Q: What does ML-DFT (r2SCAN) give for ScCuOS [P-43m, #215]?
A: The C12 is 86 GPa.

Q: What does ML-r2SCAN+rVV10 give for C14H18CuMo4N10O13 [P-1, #2]?
A: The C12 is 22 GPa.

Task: estimate the ML-DFT (r2SCAN) result for manganese ditelluride [Pa-3, #205].
Answer: C12 25 GPa

Task: estimate the ML-DFT (r2SCAN) result for tristrontium tellurate [P21/c, #14].
Answer: C12 91 GPa

Task: estimate the ML-DFT (r2SCAN) result for Fr3CsIn36Co8 [Pma2].
Answer: C12 25 GPa

Task: estimate the ML-DFT (r2SCAN) result for Y6Zr4RhAu [P4/mmm].
Answer: C12 43 GPa

Task: estimate the ML-r2SCAN+rVV10 result for LaIn4Bi2 [P42/mnm].
Answer: C12 40 GPa

Q: What does ML-DFT (r2SCAN) give for Sr3GaB6PO12 [R3m]?
A: The C12 is 63 GPa.

Q: What does ML-DFT (r2SCAN) give for Na2Ni2O3 [P21/c, #14]?
A: The C12 is 54 GPa.

Q: What does ML-r2SCAN+rVV10 give for K3Rb3CdTe2Se2 [P63mc, #186]?
A: The C12 is 14 GPa.

Task: estimate the ML-r2SCAN+rVV10 result for Sr2ScSb2 [P4/mbm, #127].
Answer: C12 27 GPa

Task: estimate the ML-DFT (r2SCAN) result for MnPt9Sn2 [P63/m].
Answer: C12 187 GPa

Task: estimate the ML-DFT (r2SCAN) result for Co2Al [I-42m, #121].
Answer: C12 131 GPa

Q: What does ML-DFT (r2SCAN) give for CaYAgGe [P4mm, #99]?
A: The C12 is 38 GPa.

Task: estimate the ML-DFT (r2SCAN) result for Hf2CrInSbN2 [Amm2].
Answer: C12 63 GPa

Task: estimate the ML-r2SCAN+rVV10 result for Ti5H5ON3 [P-1, #2].
Answer: C12 93 GPa